The (001) surface of ZrNbAg2Sn2Ge5 [Pmm2] was studied in ML-DFT (r2SCAN), where its work function equals 4.34 eV.

Within ML-DFT (r2SCAN), a (110)-oriented surface of cubic CuNiSb [F-43m] is found to have a work function of 4.72 eV.

The (001) surface of Rh2GaP [P21/m] was studied in ML-r2SCAN+rVV10, where its work function equals 4.58 eV.

A (40-1)-oriented surface of monoclinic Sc3Se4 [C2/m] was studied in ML-DFT (r2SCAN), where its work function equals 3.89 eV.

A (100)-oriented surface of monoclinic Ba3Cr4Ga4 [C2/c] was studied in ML-DFT (r2SCAN), where its work function equals 2.58 eV.

Within ML-r2SCAN+rVV10, a (010)-oriented surface of triclinic BaBi4InRh3Zr [P-1] is found to have a work function of 3.82 eV.

Within ML-r2SCAN+rVV10, a (010)-oriented surface of orthorhombic PtSbY2 [Amm2] is found to have a work function of 3.60 eV.

Within ML-DFT (r2SCAN), a (110)-oriented surface of cubic Fe7In14Zr9 [Fm-3m] is found to have a work function of 4.14 eV.